Machine-learning estimates, not calculations

Within ML-estimated r²SCAN+rVV10, L12 VRh3(100) covered by L12 NbRh3(100) is found to have a work of separation (WoS) of 6.4 J/m^2.

orthorhombic Sr3P4(010) covered by rhombohedral PdCoO2(01-12) was studied in ML-estimated r²SCAN+rVV10 (remark: this method failed a lab check: work of separation), where its work of separation (WoS) equals 1.31 J/m^2.

Within ML-estimated r²SCAN+rVV10, α-Ti2Se(010) covered by tetragonal Ta2Si(211) is found to have a work of separation (WoS) of 3.28 J/m^2.

orthorhombic Cr3C2(001) covered by tetragonal VNi3(001) was studied in ML-estimated r²SCAN+rVV10, where its work of separation (WoS) equals 5.6 J/m^2.

Within ML-estimated r²SCAN+rVV10, P63/mmc Co(0001) on P2/c ZnWO4(110) (remark: this method failed a lab check: work of separation) is found to have a work of separation (WoS) of 1.55 J/m^2.

Within ML-estimated r²SCAN+rVV10, rhombohedral As(0001) covered by body-centered tetragonal In(101) is found to have a work of separation (WoS) of 0.49 J/m^2.